Estimates from a network trained on simulations for materials that may not exist (not calculations)

crystal; symmetry; method; result
F-43m AlSb(110) on Pbam Bi2Al4O9(100); -; ML-r2SCAN+rVV10 with HSE06 band edges; valence band offset E_v(AlSb) − E_v(Bi₂Al₄O₉) 2.32 eV
(010)-oriented Zr₉Ta₈Mo₂C₁₄N₂ surface; Cm, no. 8; ML-DFT-PBEsol; surface energy γ 2.27 J m-2